Estimated by a model fitted to DFT

β-Ga2O3, Cd on Ga's site next to interstitial C by ML-predicted HSE06 => binding energy (positive if they attract) (Cd_Ga(-1) + C_i(+2) → Cd_Ga–C_i(+1)) 1.16 eV
rutile SnO2 [P42/mnm], nearest-neighbor pair of a Cu interstitial and Ti substituting for Sn by ML-predicted HSE06 => neutral-state association energy 0.43 eV